Learned estimates of DFT results for materials that may not exist (not calculations)

When Ag4(SeO4)Te (space group P213, cubic) is calculated with ML-r2SCAN, the maximum thickness-mode electromechanical coupling coefficient k_t² is 0.08 %.
When TlMg7Be8S16 (space group P-4, tetragonal) is calculated with ML-r2SCAN+rVV10 and r2SCAN, the maximum thickness-mode electromechanical coupling coefficient k_t² is 0.61 %.
We ran ML-r2SCAN on Cu2MgSiSeS3 (space group Cm, monoclinic) and found that its maximum thickness-mode electromechanical coupling coefficient k_t² is 0.88 %.
When Na4HfSe4 (space group P-421c) is calculated with ML-r2SCAN+rVV10 and r2SCAN, the maximum thickness-mode electromechanical coupling coefficient k_t² is 0.57 %.